Surrogate-model predictions

Pm-3m FeNi3(110) on Pnnm indium monosulfide (100) / surrogate r²SCAN+rVV10 (remark: this method failed a lab check: work of separation) / work of separation 2.3 J/m²
F-43m LiAlSi(110) on Cmme Pb2OClF(001) / surrogate r²SCAN+rVV10 / work of separation 1.15 J/m²